Estimated by a model fitted to DFT

GaAs, defect pair of silver on the gallium site and carbon on the gallium site by ML-HSE06 => Eb (energy cost of separating the pair) for Fermi level at the conduction band minimum 0.78 eV
bixbyite Y2O3, diffusion of interstitial titanium, singly positive by estimated r2SCAN => migration barrier 1.99 eV
zinc-blende BN, diffusion of interstitial lanthanum, triply positive by surrogate r2SCAN => migration barrier 2.93 eV
monoclinic ZrO2 in P21/c, As on O's site next to interstitial F by ML-predicted HSE06 => Eb (energy cost of separating the pair) for neutral defects 2.71 eV
C in Fd-3m, defect pair of a nitrogen substitutional and an oxygen substitutional by ML-HSE06 => Eb (energy cost of separating the pair) for N_C• + O_C× → (N_C-O_C)• 2.51 eV
GaN, defect pair of beryllium on the gallium site and the copper interstitial by ML-HSE06 => Eb (energy cost of separating the pair) for Fermi level at the valence band maximum 1.67 eV
low quartz (SiO2), defect pair of lithium on the silicon site and the fluorine interstitial by surrogate HSE06 (remark: shallow levels aren't counted) => ε(+/0) − Ev 1.1 eV
molybdenite (MoS2) in P63/mmc, defect pair of silicon on the sulfur site and tin on the molybdenum site by ML-HSE06 => Eb (energy cost of separating the pair) for Si_S× + Sn_Mo′ → (Si_S-Sn_Mo)′ 0.7 eV
corundum (Al2O3), defect pair of sodium on the aluminum site and the nickel interstitial by ML-predicted HSE06 => Eb (energy cost of separating the pair) for Fermi level in the middle of the gap 1.35 eV
Si in Fd-3m, Ni migration by the interstitial mechanism, diamond-cubic, charge +2 by ML-predicted r2SCAN => migration barrier 0.54 eV
monoclinic HfO2 in P21/c, Ca on Hf's site next to Se on O's site by estimated HSE06 (remark: shallow levels aren't counted) => Ec − ε(6+/4+) 5.3 eV
cubic In2O3, defect pair of beryllium on the indium site and titanium on the indium site by ML-estimated HSE06 (remark: shallow levels aren't counted) => ε(+/0) − Ev 0.86 eV
wurtzite BeO, diffusion of the La_Be-Vac_Be complex, singly negative by ML-HSE06 => migration barrier 2.55 eV
rhombohedral YOF, diffusion of interstitial chromium, net charge 0 by ML-r2SCAN => migration barrier 1.83 eV
4H-SiC, defect pair of oxygen on the carbon site and tin on the silicon site by ML-HSE06 => Eb (energy cost of separating the pair) for neutral defects 1.14 eV
HfZrO4 in Pc, defect pair of aluminum on the zirconium site and strontium on the hafnium site, alloy with ordered site occupancy by ML-estimated HSE06 (remark: shallow levels aren't counted) => ε(0/-) − Ev 1.06 eV
rhombohedral LaAlO3 in R-3c, Na on La's site next to a vacancy of La by estimated HSE06 => Eb (energy cost of separating the pair) for Na_La′ + Vac_La× → (Na_La-Vac_La)′ 0.99 eV
anatase TiO2, defect pair of an oxygen vacancy defect and the beryllium interstitial by estimated HSE06 (remark: shallow levels aren't counted) => Ec − ε(4+/2+) 0.08 eV
Ge, defect pair of a silver substitutional and the lithium interstitial by surrogate HSE06 (remark: shallow levels aren't counted) => ε(0/-) − Ev 0.31 eV
zircon-type HfSiO4, defect pair of carbon on the oxygen site and the hydrogen interstitial by ML-estimated HSE06 => Eb (energy cost of separating the pair) for C_O•••• + H_i• → (C_O-H_i)••••• -0.21 eV
hexagonal La2O3, diffusion of the As_La-Vac_La complex, triply negative by ML-HSE06 => migration barrier 1.82 eV
β-Si3N4, defect pair of cadmium on the silicon site and the chromium interstitial by ML-predicted HSE06 => Eb (energy cost of separating the pair) for Cd_Si′ + Cr_i• → (Cd_Si-Cr_i)× 2.98 eV
ZnTe in F-43m, Zr migration by the vacancy mechanism, zinc-blende, on Zn's site, paired with a vacancy of Zn, charge -2 by surrogate HSE06 => migration barrier 1.62 eV
InGaZnO4 in P2/m, defect pair of magnesium on the indium site and strontium on the indium site, alloy with ordered site occupancy by surrogate HSE06 (remark: shallow levels aren't counted) => ε(-/2-) − Ev 1.11 eV